Estimates from a network trained on simulations for real and hypothetical materials (not first-principles results)

[ML-r2SCAN on a learned potential's paths] Ca2Zr2SiHg7Ir5 (Pbam), Ir vacancy (V_Ir) diffusion, path: the easiest: diffusion energy barrier = 2.04 eV
[ML-r2SCAN on a learned potential's paths] Ba3CaGe2O6 (P-3m1), O vacancy (V_O) diffusion, ion charge: -2, path: the easiest: diffusion energy barrier = 0.78 eV